Compound, Space group, Method, Compression modulus [GPa]
Li2ZnMn3O8, "P213, No. 198", ML-DFT (r2SCAN), 145
CoAl2Si, "C2/m, No. 12", ML-DFT (r2SCAN), 140
Sc5MgP6, "C2/m, No. 12", ML-DFT (r2SCAN), 97
Sc2Mn3Y, "C2, No. 5", ML-DFT (r2SCAN), 54
Y6Sc9In2N13, "R-3m, No. 166", ML-DFT (PBEsol), 147
Ti3Zn4InIr, "P-1, No. 2", ML-DFT (r2SCAN), 124
Ac3InSe6, "Cmc21, No. 36", ML-r2SCAN+rVV10, 48.7
BaAg2HfS4, "I222, No. 23", ML-DFT (r2SCAN), 40.0
La2ScMoO6, "P42/mnm, No. 136", ML-r2SCAN+U, 168
AmMn2InSe2O3, "P-1, No. 2", ML-DFT (r2SCAN), 66
SrHf2NbCu8Ag, "Pmn21, No. 31", ML-DFT (r2SCAN), 114
MnCr4N4, "R3m, No. 160", ML-DFT (r2SCAN), 222